# Machine-learning estimates

[ML-HSE06 + spin-orbit coupling] junction between AlAsSb (Sb content 43.75%) and In0.75Al0.25As0.9375Sb0.0625 on InP(110) (remark: this method failed a lab check): electron barrier from the first layer into the second = -0.7 eV
[ML-r2SCAN] tetragonal HfV2Pd9 (I4/mmm): bulk modulus = 185 GPa
[ML-r2SCAN] Sr3Ir on amorphous HfO2 with 2 O/nm² between them (remark: a learned potential made the glass): unrelaxed work of separation = 2.7 J/m²
[ML-HSE06 + spin-orbit coupling] junction between AlPSb (Sb content 87.5%) and In0.4375Al0.5625As0.1875Sb0.8125 on In0.875Al0.125As(001) (remark: this method failed a lab check): electron barrier from the first layer into the second = 0.0 eV